At the ML-r²SCAN level, Hf₃H(0001) surface (No. 164) shows an adsorption energy of H by r2SCAN of -1.09 eV. At the ML-r²SCAN level, Te(111) surface (No. 225) shows an adsorption energy of H by r2SCAN of 0.36 eV. At the ML-r²SCAN level, SrLa₂CoO₆(201) surface (No. 12) shows an adsorption energy of H by r2SCAN of -2.01 eV. At the ML-BEEF-vdW, on RPBE's structures level, NbRuGa(101̄0) surface (No. 194) shows an adsorption energy of H by BEEF-vdW of -0.61 eV. At the ML-RPBE level, the (150) surface of Hf2CdCo (Cmcm) shows an adsorption energy of H by RPBE of -0.74 eV. According to ML-RPBE, the (301) surface of PdIr8 (I4/mmm) has an adsorption energy of C by RPBE of 1.48 eV. At the ML-r²SCAN level, ZnBeTe₂(110) surface (No. 122) shows an adsorption energy of NH3 by r2SCAN of -1.31 eV. According to an ML model of the study of adsorption in HSE06+D4 (starting from r2SCAN+rVV10's structures), Li₂TiBr₂Cl₄(100) surface (No. 136) has an adsorption energy of H by HSE06+D4 of 0.29 eV. According to ML-RPBE, Ta₄NbRh(130) surface (No. 65) has an adsorption energy of CO by RPBE of -2.31 eV. At the ML model of the study of adsorption in HSE06 (starting from r2SCAN+rVV10's structures) level, GaInS₃(010) surface (No. 9) shows an adsorption energy of H by HSE06 of 0.42 eV. At the ML-r²SCAN level, the (130) surface of Hf2Cr4Sn5 (Ibam) shows an adsorption energy of Cl by r2SCAN of -2.30 eV. According to an ML model of the study of adsorption in HSE06+D4 (starting from r2SCAN's structures), InMoN₂(101̄2) surface (No. 164) has an adsorption energy of H by HSE06+D4 of -0.68 eV.